Surrogate-model predictions

We ran surrogate r2SCAN+rVV10 on V₆C₅(0001) on an Ag(111) substrate and found that its interface separation energy is 2.76 J m-2. When ZrAl₃(001) on a Nb₅Te₄(110) substrate is calculated with surrogate r2SCAN+rVV10, the interface separation energy is 1.25 J m-2. We ran surrogate r2SCAN+rVV10 on Cs₂PtC₂(101̄0) on a ZnCr₂O₄(111) substrate and found that its interface separation energy is 0.82 J m-2. We ran surrogate r2SCAN+rVV10 on ScB₂(112̄0) on a SrAl₄O₇(100) substrate (remark: this method failed a lab check: work of separation) and found that its interface separation energy is 1.32 J m-2.